Approximate values from a learned model for real and hypothetical materials.

Ba₃Cu₂PtO₉ (P4₁2₁2) by ML-r2SCAN => mh 6.8 m0